Pmc21 ScAlN2(100) [wurtzite (11-20)] on P63mc ZnO(10-10) by ML-r²SCAN+rVV10 (remark: this method failed a lab check) => interfacial work of separation 2.47 J m⁻²
Ag$_2$GeS$_3$(100) with a NiSb(10$\bar{1}$1) overlayer by ML-r²SCAN+rVV10 (remark: this method failed a lab check) => interfacial work of separation 1.10 J m⁻²
GaAs(110) with a Pd$_4$Se(100) overlayer by ML-r²SCAN+rVV10 (remark: this method failed a lab check) => interfacial work of separation 2.40 J m⁻²
NbIr$_3$(100) with a Pd(100) overlayer by ML-r²SCAN+rVV10 (remark: this method failed a lab check) => interfacial work of separation 5.43 J m⁻²
P63/mmc Co(0001) on I4/mmm Ba2HfS4(001), fit 2 by ML-r²SCAN+rVV10 (remark: this method failed a lab check) => interfacial work of separation 1.20 J m⁻²
Fm-3m TiN(100) on Cmcm CsCuO(110) by ML-r²SCAN+rVV10 (remark: this method failed a lab check) => interfacial work of separation 0.26 J m⁻²
hexagonal MoS$_2$(0001) with a Zr$_3$O(10$\bar{1}$1) overlayer by ML-r²SCAN+rVV10 (remark: this method failed a lab check) => interfacial work of separation 1.84 J m⁻²
CuScS$_2$(11$\bar{2}$0) with a NbAs(103) overlayer by ML-r²SCAN+rVV10 (remark: this method failed a lab check) => interfacial work of separation 0.83 J m⁻²
Bi$_2$O$_2$Te(101) with a BeO(11$\bar{2}$0) overlayer, lattice match 3 by ML-r²SCAN+rVV10 (remark: this method failed a lab check) => interfacial work of separation 0.36 J m⁻²
Pmc21 AlInN2(100) [wurtzite (11-20)] on I-4 Cu2ZnSnSe4(100) by ML-r²SCAN+rVV10 (remark: this method failed a lab check) => interfacial work of separation 0.99 J m⁻²
Fd-3m MgAl2O4(100) on I4/mmm CaO2(001) by ML-r²SCAN+rVV10 (remark: this method failed a lab check) => interfacial work of separation 1.31 J m⁻²
ZrRu(110) with a Mg$_2$Si(110) overlayer by ML-r²SCAN+rVV10 (remark: this method failed a lab check) => interfacial work of separation 2.86 J m⁻²
LaH$_2$(111) with a tetragonal YSi$_2$(001) overlayer by ML-r²SCAN+rVV10 (remark: this method failed a lab check) => interfacial work of separation 1.72 J m⁻²
KNbO$_3$(010) with a SnS$_2$(0001) overlayer, lattice match 2 by ML-r²SCAN+rVV10 (remark: this method failed a lab check) => interfacial work of separation 0.23 J m⁻²
Cu(100) with a Ti$_5$Si$_3$(0001) overlayer, lattice match 3 by ML-r²SCAN+rVV10 (remark: this method failed a lab check) => interfacial work of separation 3.45 J m⁻²
TmOI(001) with a NdMg$_2$(110) overlayer by ML-r²SCAN+rVV10 (remark: this method failed a lab check) => interfacial work of separation 0.32 J m⁻²
AlGaN$_2$(100) [wurtzite (11-20)] with a TiSe(10$\bar{1}$0) overlayer by ML-r²SCAN+rVV10 (remark: this method failed a lab check) => interfacial work of separation 1.10 J m⁻²
RuP$_2$(010) with a LiI(110) overlayer by ML-r²SCAN+rVV10 (remark: this method failed a lab check) => interfacial work of separation 0.51 J m⁻²
RbTmS$_2$(10$\bar{1}$1) with a B$_4$C(010) overlayer by ML-r²SCAN+rVV10 (remark: this method failed a lab check) => interfacial work of separation 1.19 J m⁻²
PtSn(10$\bar{1}$1) with a Ge(100) overlayer by ML-r²SCAN+rVV10 (remark: this method failed a lab check) => interfacial work of separation 2.25 J m⁻²
GaP(111)A with a Pr$_2$O$_2$S(0001) overlayer, lattice match 3 by ML-r²SCAN+rVV10 (remark: this method failed a lab check) => interfacial work of separation 1.35 J m⁻²
I4/mmm NbGa3(112) on F-43m BAs(110) by ML-r²SCAN+rVV10 (remark: this method failed a lab check) => interfacial work of separation 1.75 J m⁻²
F-43m AlSb(100) on P-3m1 PtSe2(0001), fit 2 by ML-r²SCAN+rVV10 (remark: this method failed a lab check) => interfacial work of separation 0.48 J m⁻²
hexagonal Si$_3$N$_4$(0001) with an AlAs(111)A overlayer by ML-r²SCAN+rVV10 (remark: this method failed a lab check) => interfacial work of separation 2.58 J m⁻²
P21/c MoO2(10-1) on P3121 Te(10-10), fit 2 by ML-r²SCAN+rVV10 (remark: this method failed a lab check) => interfacial work of separation 0.33 J m⁻²
tetragonal GeO$_2$(101) with a LiF(100) overlayer by ML-r²SCAN+rVV10 (remark: this method failed a lab check) => interfacial work of separation 0.83 J m⁻²
I4/mmm Pa(101) on P42/mnm SnO2(101) by ML-r²SCAN+rVV10 (remark: this method failed a lab check) => interfacial work of separation 5.23 J m⁻²
BaS(100) with a ZrSi(010) overlayer by ML-r²SCAN+rVV10 (remark: this method failed a lab check) => interfacial work of separation 0.71 J m⁻²
Sr$_2$Ta$_2$O$_7$(010) with a NbAu$_2$(11$\bar{2}$0) overlayer by ML-r²SCAN+rVV10 (remark: this method failed a lab check) => interfacial work of separation 1.19 J m⁻²
Ir$_2$P(110) with a MnF$_2$(110) overlayer by ML-r²SCAN+rVV10 (remark: this method failed a lab check) => interfacial work of separation 0.96 J m⁻²
NiSi(001) with a NdTe(100) overlayer by ML-r²SCAN+rVV10 (remark: this method failed a lab check) => interfacial work of separation 1.76 J m⁻²
ZrN(100) with a PtSe$_2$(0001) overlayer by ML-r²SCAN+rVV10 (remark: this method failed a lab check) => interfacial work of separation 1.42 J m⁻²